Task: estimate the ML-r2SCAN result for Na3CoU3S8 (R-3m).
Answer: Drude plasma energy ħΩ_p 0.7 eV

Q: What does ML-r2SCAN give for Pt3PbSn5 (P4/nmm, tetragonal)?
A: The Drude plasma energy ħΩ_p is 4.9 eV.

Q: What does ML-r2SCAN give for Zr3Zn6Ag2 (P212121)?
A: The Drude plasma energy ħΩ_p is 2.6 eV.

Q: What does ML-r2SCAN give for V2CoIn2 (Immm, orthorhombic)?
A: The Drude plasma energy ħΩ_p is 2.3 eV.

Task: estimate the ML-r²SCAN+rVV10 result for Y4InSb6PbAu4 (I-42m, tetragonal).
Answer: Drude plasma energy ħΩ_p 3.2 eV

Task: estimate the ML-r2SCAN result for Ti4Co3Ir (R-3m, rhombohedral).
Answer: Drude plasma energy ħΩ_p 3.2 eV

Q: What does ML-r2SCAN give for La3Si2 (P4/mbm, tetragonal)?
A: The plasma energy ħω_p (r2SCAN) is 2.2 eV.

Q: What does ML-r2SCAN give for YScCu2Sn2 (P3m1, trigonal)?
A: The Drude plasma energy ħΩ_p is 2.0 eV.

Task: estimate the ML-r2SCAN result for TiTaNiIr (Pmmm, orthorhombic).
Answer: Drude plasma energy ħΩ_p 5.1 eV

Q: What does ML-r2SCAN give for Ta2Ru3Au3 (Pmmm)?
A: The Drude plasma energy ħΩ_p is 3.6 eV.

Q: What does ML-r2SCAN give for Sr2AgSn3 (Pmm2, orthorhombic)?
A: The Drude plasma energy ħΩ_p is 3.1 eV.

Task: estimate the ML-r2SCAN result for La10YCuSb2Pt8 (P2, monoclinic).
Answer: Drude plasma energy ħΩ_p 2.2 eV